Rough figures, taken from calculations and perturbed at random

At the approximate HSE06 level, C substituting for O paired with substitutional Y on the Hf sublattice in ferroelectric orthorhombic HfO2 shows a transition level below conduction band (-2/-3) of 2.49 eV.